Machine-learning estimates, not calculations

ML-predicted r2SCAN+rVV10 predicts that a TbHg (100) [Pm-3m]/Nb (110) [Im-3m] junction has a separation work of 3.04 J/m2.

ML-predicted r2SCAN+rVV10 predicts that Im-3m Mo(100) on P2/c MgWO4(010) (remark: this method failed a lab check: work of separation) has a separation work of 1.43 J/m2.

ML-predicted r2SCAN+rVV10 gives I4/mmm NbPd3(112) on Fd-3m ZrW2(111) a separation work of 4.73 J/m2.

ML-predicted r2SCAN+rVV10 gives a CuGaO2 (01-12) [R-3m]/NdOBr (001) [P4/nmm] junction a separation work of 0.38 J/m2.

ML-predicted r2SCAN+rVV10 gives a Ru2Si (100) [Pnma]/Cr (110) [Im-3m] junction a separation work of 4.61 J/m2.

ML-predicted r2SCAN+rVV10 predicts that LaPO4 (001) covered by Tl (0001) (remark: this method failed a lab check: a work of adhesion's change between two substrates) has an ideal work of separation (W_sep) of 0.45 J/m2.

ML-predicted r2SCAN+rVV10 predicts that a SrTiO3 (110) [Pm-3m]/KZnF3 (100) [Pm-3m] junction has a separation work of 1.07 J/m2.

ML-predicted r2SCAN+rVV10 gives P63/mmc Ti2GaC(0001) on P63/mmc Ti(10-10) a separation work of 4.19 J/m2.

ML-predicted r2SCAN+rVV10 gives a Pd4Se (001) [P-421c]/BN (100) [F-43m] junction (remark: this method failed a lab check: work of separation) a separation work of 3.8 J/m2.

ML-predicted r2SCAN+rVV10 predicts that P63mc GaN(11-20) on Fm-3m KCl(110) has a separation work of 0.49 J/m2.

ML-predicted r2SCAN+rVV10 gives a Ti (0001) [P63/mmc]/Co2MnSn (100) [Fm-3m] junction a separation work of 5.33 J/m2.

ML-predicted r2SCAN+rVV10 predicts that Im-3m Nb(110) on Pm-3m Ti3AlN(100) has a separation work of 3.62 J/m2.

ML-predicted r2SCAN+rVV10 gives a ZnFe2O4 (100) [Fd-3m]/Mg3NF3 (100) [Pm-3m] junction a separation work of 1.64 J/m2.

ML-predicted r2SCAN+rVV10 gives an YBO3 (100) [Cmcm]/Na3OCl (110) [Pm-3m] junction a separation work of 1.79 J/m2.

ML-predicted r2SCAN+rVV10 gives a TiSb2 (112) [I4/mcm]/LaCd (100) [Pm-3m] junction a separation work of 2.42 J/m2.

ML-predicted r2SCAN+rVV10 predicts that a RhTe (10-10) [P63/mmc]/YCuO2 (11-20) [P63/mmc] junction (remark: this method failed a lab check: work of separation) has a separation work of 0.69 J/m2.

ML-predicted r2SCAN+rVV10 predicts that a HfW2 (110) [Fd-3m]/TaIr3 (110) [Pm-3m] junction has a separation work of 6.8 J/m2.

ML-predicted r2SCAN+rVV10 gives Ta2C (0001) covered by Ca (111) (remark: this method has passed no lab check, and failed one on pairs that react) an ideal work of separation (W_sep) of 2.24 J/m2.

ML-predicted r2SCAN+rVV10 gives a PdGa (100) [P213]/La2Sn2O7 (100) [Fd-3m] junction (remark: this method failed a lab check: work of separation) a separation work of 1.4 J/m2.

ML-predicted r2SCAN+rVV10 predicts that a Sr2B2O5 (001) [P21/c]/KLaO2 (10-14) [R-3m] junction has a separation work of 0.93 J/m2.

ML-predicted r2SCAN+rVV10 predicts that a Bi2S3 (100) [Pnma]/Bi2GeO5 (110) [Cmc21] junction has a separation work of 0.51 J/m2.

ML-predicted r2SCAN+rVV10 gives β-gallia-type Ga2O3 (010) covered by Al (111) (remark: this method failed a lab check: a work of adhesion's change between two substrates) an ideal work of separation (W_sep) of 2.19 J/m2.

ML-predicted r2SCAN+rVV10 gives polar orthorhombic hafnia-type ZrO2 (210) covered by CoAl (110) (remark: this method failed a lab check: a work of adhesion's change between two substrates) an ideal work of separation (W_sep) of 1.32 J/m2.

ML-predicted r2SCAN+rVV10 gives a HfH2 (101) [I4/mmm]/HfSi2 (021) [Cmcm] junction a separation work of 2.11 J/m2.